Machine-learning estimates, not calculations

formula	method	remark	interface separation energy [J/m²]
LaMg(100)/CuPN₂(101) interface	ML-estimated r²SCAN+rVV10	this method failed a lab check: work of separation	3.76